formula & space group & case & method & result \\
\hline
Ba-Zn-In compound BaZn$_2$In$_9$ & P6/mmm, no. 191 & neutral Vac$_{Ba}$, Ba-rich growth conditions & ML-r2SCAN meta-GGA & total magnetic moment change ΔM 0.01 μB \\
Rb$_2$Ac$_2$Si$_2$SeS$_{10}$ & I4mm, no. 107 & - & ML-r2SCAN+rVV10 & dE_g/dP -36 meV/GPa \\